Compound & Space group & Functional & Predicted min. direct gap [eV] \\
\hline
C13H9CoNO5 & C2/c & ML-r2SCAN+rVV10 & 1.4 \\
Rb3Al2F9 & Cm, No. 8 & ML-DFT (r2SCAN) & 7.9 \\
TcSb4 & C2/c, No. 15 & ML-hybrid DFT (HSE06) & 0.7 \\
CsSc5MnSb2Te3S10 & P21/c & ML-hybrid DFT (HSE06) & 1.7 \\